Surrogate-model predictions

Formula  Space group  System  Functional  Energy gain upon Si_Hf(0) + Te_O(+2) → Si_Hf–Te_O(+2) [eV]
o-HfO2  Pca21  substitutional Te on the O site as a nearest neighbour of Si occupying one Hf site  surrogate HSE06  2.35